Estimated by a model fitted to DFT

{"compound": "rhombohedral ScBO₃ (10-11) on top of orthorhombic Ca₂Ga₂O₅ (010)", "method": "ML-estimated r²SCAN+rVV10", "work of separation [J/m²]": 1.21}
{"compound": "Fm-3m ThP(100) on Fddd TiSi2(111)", "method": "ML-estimated r²SCAN+rVV10", "work of separation [J/m²]": 1.52}
{"compound": "orthorhombic Ru₂Si (010) on top of bcc Cs (110)", "method": "ML-estimated r²SCAN+rVV10", "work of separation [J/m²]": 1.17}
{"compound": "MoSi2-type TaNi₂ (001) on top of pyrite-type RuSe₂ (100)", "method": "ML-estimated r²SCAN+rVV10", "remark": "this method failed a lab check: work of separation", "work of separation [J/m²]": 2.41}
{"compound": "fcc Pb (111) on top of cuprite Cu₂O (111)", "method": "ML-estimated r²SCAN+rVV10", "remark": "this method failed a lab check: work of separation", "work of separation [J/m²]": 1.21}
{"compound": "rhombohedral RbTbSe₂ (0001) on top of trigonal CaMg₂Bi₂ (0001)", "method": "ML-estimated r²SCAN+rVV10", "work of separation [J/m²]": 0.26}
{"compound": "orthorhombic Hf₃AlN (010) on top of cubic Cu₃NbS₄ (110)", "method": "ML-estimated r²SCAN+rVV10", "remark": "this method failed a lab check: work of separation", "work of separation [J/m²]": 3.09}
{"compound": "Fm-3m Pb(110) on Pm-3m LaSn3(100)", "method": "ML-estimated r²SCAN+rVV10", "work of separation [J/m²]": 1.18}
{"compound": "CsCl-type HoHg (110) on top of CrB-type TaB (001)", "method": "ML-estimated r²SCAN+rVV10", "work of separation [J/m²]": 3.02}
{"compound": "cubic TmAu (111) on top of cubic Na₂Se (111)", "method": "ML-estimated r²SCAN+rVV10", "remark": "this method failed a lab check: work of separation", "work of separation [J/m²]": 1.07}
{"compound": "I4/mcm Ta5Si3(110) on Fm-3m K2SiF6(110)", "method": "ML-estimated r²SCAN+rVV10", "remark": "this method failed a lab check: work of separation", "work of separation [J/m²]": 0.44}
{"compound": "rhombohedral Ni₃S₂ (01-12) on top of rhombohedral RbHoO₂ (10-11)", "method": "ML-estimated r²SCAN+rVV10", "remark": "this method failed a lab check: work of separation", "work of separation [J/m²]": 1.22}
{"compound": "CoAl (110) on SiO₂ (0001) (quartz structure)", "method": "ML-estimated r²SCAN+rVV10", "remark": "this method failed a lab check: a work of adhesion's change between two substrates", "work of separation [J/m²]": 0.24}
{"compound": "I4/mmm ZrAl3(001) on P6/mmm YB2(11-20)", "method": "ML-estimated r²SCAN+rVV10", "work of separation [J/m²]": 2.71}
{"compound": "P-62m Pd2Si(0001) on 4H SiC(0001)A", "method": "ML-estimated r²SCAN+rVV10", "remark": "this method failed a lab check: work of separation", "work of separation [J/m²]": 4.12}
{"compound": "Fm-3m LiI(100) on Immm Na2PtO2(001)", "method": "ML-estimated r²SCAN+rVV10", "work of separation [J/m²]": 0.38}
{"compound": "skutterudite IrAs₃ (100) on top of stannite Cu₂CdGeTe₄ (001)", "method": "ML-estimated r²SCAN+rVV10", "work of separation [J/m²]": 0.8}
{"compound": "Al (001) on MoN-terminated MoN (11−20) (δ-MoN structure)", "method": "ML-estimated r²SCAN+rVV10", "remark": "this method has passed no lab check, and failed one on pairs that react", "work of separation [J/m²]": 3.31}
{"compound": "tetragonal Sn (110) on top of monoclinic Te₂O₅ (100)", "method": "ML-estimated r²SCAN+rVV10", "remark": "this method failed a lab check: work of separation", "work of separation [J/m²]": 1.83}
{"compound": "Fm-3m PbSe(100) on C2/m Sc2Si2O7(110)", "method": "ML-estimated r²SCAN+rVV10", "work of separation [J/m²]": 0.37}
{"compound": "cubic LaRh₂ (110) on top of cubic MgPd (110)", "method": "ML-estimated r²SCAN+rVV10", "work of separation [J/m²]": 2.61}
{"compound": "perovskite YScO₃ (001) on top of cubic Rb₂Se (110)", "method": "ML-estimated r²SCAN+rVV10", "work of separation [J/m²]": 0.88}
{"compound": "orthorhombic Ni₂Ge (101) on top of tetragonal NbAs (001)", "method": "ML-estimated r²SCAN+rVV10", "work of separation [J/m²]": 4.02}
{"compound": "Ca (111) on Nb₂C (0001) (anti-CdI2 structure)", "method": "ML-estimated r²SCAN+rVV10", "remark": "this method has passed no lab check, and failed one on pairs that react", "work of separation [J/m²]": 2.25}